compound & theory & specific interfacial energy [J/m2] \\
\hline
ErAs/ZnO(0001) interface & ML-r2SCAN & -2.00 \\
TaB/3C-SiC(110) interface & ML-r2SCAN & 2.96 \\
Pd2B/Si(001) interface, with interfacial In & ML-r2SCAN & 0.30 \\
NbC/AlGaAs2(001) interface & ML-r2SCAN & 0.87 \\
AgZn/GaSb(001) interface & ML-r2SCAN & 0.64 \\
ErAu on CdZnTe2(110) & ML-r2SCAN & -0.26 \\
Ti3Ir/N-terminated diamond(110) interface & ML-r2SCAN & 3.78 \\
HfGe/Ga2AsSb(001) interface & ML-r2SCAN & 0.71 \\
SrSi/InGaP2(001) interface & ML-r2SCAN & -0.64 \\
TaRh3 on β-Ga2O3(001) & ML-r2SCAN & 1.82 \\
Sc5Sn3 on Si(111) & ML-r2SCAN & 0.26 \\
RhPb2/BeTe(110) interface & ML-r2SCAN & 0.51 \\
TaSn2/c-BN(001) interface & ML-r2SCAN & 4.40 \\
Ti2AlC on Ga2AsSb(001) & ML-r2SCAN & -0.09 \\
NbPtSi/InP(110) interface & ML-r2SCAN & 1.14 \\
BaSi6 on Si(111) & ML-r2SCAN & 0.14 \\
Y3Ge5/6H-SiC(0001) interface & ML-r2SCAN & 1.57 \\
NbSi2/c-BN(001) interface & ML-r2SCAN & 4.27 \\
Hf2Ga3/c-BN(110) interface & ML-r2SCAN & 3.12 \\
PtCoO2/BAs(001) interface & ML-r2SCAN & -2.23 \\
Ag3Sb/AlN(0001) interface & ML-r2SCAN & 1.89 \\
NiAs/GaSb(110) interface & ML-r2SCAN & 0.68 \\
TaGe2/SiGe(001) interface & ML-r2SCAN & 1.25 \\
Pt3In/AlN(10-10) interface & ML-r2SCAN & 1.95 \\